Estimates from a network trained on simulations for real and hypothetical materials (not first-principles results)

[ML-r²SCAN] CsMg(BF4)3 in R3c: electron effective mass = 0.63 m_e